# Approximate values from a learned model for known or invented materials (not calculations)

| crystal | theory | remark | Ec − EF at the interface [eV] |
|---|---|---|---|
| SrPd2(100) on an InP(100) substrate | ML-r2SCAN+rVV10 with HSE06 band edges | this method failed a lab check | 0.33 |